Estimates from a network trained on simulations for materials that may not exist (not calculations).

With ML-DFT (r2SCAN), we obtain for ordered ScAgSe1.5S0.5 [Cm] (remark: without LO-TO splitting) a highest zone-center phonon frequency of 298 cm⁻¹.